Estimates, from a fitted model

# ML-estimated volume per atom V₀ [Å³]
InAu$_{5}$ is 17.54
LaB$_{66}$ is 7.77
Y2ZnB4O10 is 9.62
ZrSeO is 16.79
Ba$_{2}$SrF$_{6}$ is 18.49
NbK$_{7}$S$_{6}$ is 30.2
PrSnH7 is 11.34
K$_{0.7}$Li$_{0.3}$La$_{2}$ReO$_{6}$ is 13.84